Estimates for ideal, clean interfaces

We ran ML-estimated r2SCAN+rVV10 on I-42d CdSnAs2(100) on I-4 ZnAl2Te4(100) and found that its work of separation is 1.26 J/m².
We ran ML-estimated r2SCAN+rVV10 on the sillenite-type Bi₁₂SiO₂₀(110)/cubic MgTe₂(110) interface and found that its work of separation is 0.76 J/m².
When the cubic perovskite SrMnO₃(100)/orthorhombic perovskite NaMgF₃(010) interface is calculated with ML-estimated r2SCAN+rVV10, the work of separation is 1.87 J/m².
When the tetragonal SnO₂(100)/cubic SrS(100) interface is calculated with ML-estimated r2SCAN+rVV10, the work of separation is 0.69 J/m².
When the hexagonal LaGa₂(101̄1)/hexagonal Ru(101̄1) interface is calculated with ML-estimated r2SCAN+rVV10, the work of separation is 3.47 J/m².
We ran ML-estimated r2SCAN+rVV10 on the CdI2-type PdTe₂(0001)/rhombohedral Ti₈C₅(0001) interface and found that its work of separation is 3.11 J/m².
We ran ML-estimated r2SCAN+rVV10 on P213 CoSi(110) on Pm-3m VIr3(110) and found that its work of separation is 4.67 J/m².
When the α-V₃S(110)/perovskite Ti₃AlN(100) interface is calculated with ML-estimated r2SCAN+rVV10, the work of separation is 3 J/m².